Estimated by a model fitted to DFT

P63/mmc PtSn(10-10) on I4/mmm Pt2Si(101)
functional: ML-estimated r2SCAN+rVV10
interfacial work of separation: 1.84 J/m²

CdS (10-10) (P6₃mc)/Rb₂HgO₂ (001) (I4/mmm)
functional: ML-estimated r2SCAN+rVV10
interfacial work of separation: 0.28 J/m²